Task: estimate the ML-HSE06 + SOC result for In0.75Al0.25P0.9375Sb0.0625/In0.875Al0.125P on GaP(001) (remark: this method failed a lab check).
Answer: electron barrier from the first layer into the second 0.0 eV

Q: What does ML-HSE06 + SOC give for the junction between In$_{0.375}$Al$_{0.5625}$Ga$_{0.0625}$As$_{0.25}$Sb$_{0.75}$ and In$_{0.1875}$Al$_{0.8125}$As$_{0.1875}$Sb$_{0.8125}$ on GaSb(001) (remark: this method failed a lab check)?
A: The electron barrier from the first layer into the second is 0.3 eV.